Crystal & Symmetry & Method & Shear modulus G [GPa] \\
\hline
Mn3Cu3Pt14Au4 & R-3m & ML-r²SCAN & 64 \\
Nd$_4$MnCrSiAsO$_{16}$ & P2$_1$, #4 & ML-r²SCAN+U & 48.9 \\